Estimates, from a fitted model

# ML-estimated isotropic shear modulus [gigapascals]; ML-estimated heat of formation [eV/atom]
Zn2SiS4: 28 -0.97
YFe: 33 -0.05
AgFe1.28Ge0.72O4: 45 -1.47
LiK9ZnGa3N7: 22 -0.34
LuNi0.9Co0.1Sb: 62 -0.89
MnZn5As: 35 -0.14
Ca0.024Al1.99Mg0.056Zn0.74Fe0.18O4: 100 -3.06
CaCF6: 9 -2.91